Surrogate-model predictions

With estimated HSE06, we obtain for a Cd(Si)-Cu(Zr) pair in zirconium silicate in I41/amd, #141 a pair binding energy for EF = Ev + Eg/2 (positive means attraction) of -0.62 eV. Calculations on a Sb(Ga)-Sn(Ga) pair in gallium nitride with ML-estimated HSE06 yield a pair binding energy for neutral pair from neutral constituents (positive means attraction) of -0.35 eV. With surrogate HSE06, we obtain for a N(C)-Nb(C) pair in 4H-silicon carbide in P63mc, #186 a pair binding energy for n-type limit, EF = Ec (positive means attraction) of 0.82 eV. With surrogate HSE06, we obtain for a N(O)-V(O) pair in cuprite (cuprous oxide) a pair binding energy for N(O)⁰ + V(O)⁰ → (N(O)–V(O))⁰ (positive means attraction) of 0.08 eV. Calculations on an Al(In)-V(Zn) pair in IGZO in P2/m, #10 (alloy with ordered site occupancy) with ML-estimated HSE06 yield a pair binding energy for Al(In)⁰ + V(Zn)²⁻ → (Al(In)–V(Zn))²⁻ (positive means attraction) of 0.09 eV. Calculations on a S(N)-V(O) pair in sinoite (disilicon dinitride oxide) with ML-predicted HSE06 yield a pair binding energy for S(N)⁰ + V(O)⁰ → (S(N)–V(O))⁰ (positive means attraction) of 1.12 eV. Calculations on a Ca(Al)-Fe(Al) pair in aluminum nitride with estimated HSE06 yield a pair binding energy for Ca(Al)⁻ + Fe(Al)⁰ → (Ca(Al)–Fe(Al))⁻ (positive means attraction) of 0.16 eV. With ML-HSE06, we obtain for a La(Ca)-Zr(Ca) pair in fluorite calcium fluoride a pair binding energy for La(Ca)⁰ + Zr(Ca)⁰ → (La(Ca)–Zr(Ca))⁰ (positive means attraction) of 0.63 eV. Calculations on a Fe(Ga)-F(i) pair in β-gallium oxide with estimated HSE06 yield a pair binding energy for neutral pair from neutral constituents (positive means attraction) of 0.28 eV. With surrogate HSE06, we obtain for a Zr(Sc)-Na(i) pair in bixbyite scandium oxide a pair binding energy for Zr(Sc)⁺ + Na(i)⁺ → (Zr(Sc)–Na(i))²⁺ (positive means attraction) of -0.2 eV. Calculations on a Hf(Al)-Na(i) pair in corundum (alumina) with ML-estimated HSE06 yield a pair binding energy for Hf(Al)⁻ + Na(i)⁻ → (Hf(Al)–Na(i))²⁻ (positive means attraction) of 1.78 eV. With ML-estimated HSE06, we obtain for a F(O)-Na(Hf) pair in hafnium oxide in Pca21, #29 a pair binding energy for F(O)⁺ + Na(Hf)⁺ → (F(O)–Na(Hf))²⁺ (positive means attraction) of 0.49 eV. Calculations on an Al(B)-Be(B) pair in cubic boron arsenide in F-43m, #216 with ML-predicted HSE06 yield a pair binding energy for EF = Ev + Eg/2 (positive means attraction) of -0.03 eV. Calculations on a Hf(Zn)-Sn(Zn) pair in zinc oxide with ML-estimated HSE06 yield a pair binding energy for n-type limit, EF = Ec (positive means attraction) of 0.03 eV. With estimated HSE06, we obtain for Te at a substitutional site complexed with vanadium at an interstitial site in germanium a pair binding energy for Te(Ge)²⁺ + vanadium(i)⁰ → (Te(Ge)–vanadium(i))²⁺ (positive means attraction) of 0.27 eV. With surrogate HSE06, we obtain for a F(P)-V(P) pair in gallium phosphide a pair binding energy for neutral pair from neutral constituents (positive means attraction) of 1.47 eV.